Within ML-r2SCAN, tetragonal Sr2AgMgO4 (space group P4/mmm) is found to have a mean phonon frequency of 265 cm-1.
orthorhombic Na2CaBr4 (space group Pbam) was studied in ML-HSE06, where its estimated least direct gap equals 5.54 eV.
orthorhombic Cr3Pt4 (space group Immm) was studied in ML-r2SCAN, where its permittivity at 633 nm (ε1) equals 1.0.
Within ML-r2SCAN, hexagonal CeRu3Si2 (space group P6/mmm) is found to have an interband ε2 (3 eV) of 14.5.
Within ML-r2SCAN, trigonal Ca3Y2Si10Pt5 (space group P3m1) is found to have an elastic constant (C12) of 85 GPa.
Within ML-r²SCANh, a neutral Bi vacancy defect (v(Bi)) in rhombohedral Cs5AuBi2 (space group R-3m) is found to have a change of the net moment by a vacancy of 0.414 μB.
tetragonal Y5Fe11Co2Cu6 (space group P4/mmm) was studied in ML-r2SCAN, where its interband ε2 (3 eV) equals 13.0.
monoclinic K2P2O5F2 (space group C2/c) was studied in ML-HSE06, where its reflectance below the gap equals 0.0323.
Within ML-r2SCAN, the (100) monoclinic TiNbO3N surface (space group P21/c) (from the bulk band edges) is found to have an electron affinity of 5.23 eV.
Within ML-r²SCAN+rVV10, monoclinic C4H5ZnN2O4P (space group P21/c) is found to have a hole density of states mass of 8.3 m_e.
orthorhombic BiGaCr2Te6 (space group Ima2) (for T = 300 K) was studied in ML-r2SCAN, where its frequency below which heat is carried (50%) equals 27.6 cm-1.
Within ML-r²SCAN shifted to the HSE06 gap, orthorhombic Nd2AlBiO6 (space group Cmc21) is found to have a Abbe number of 29.0.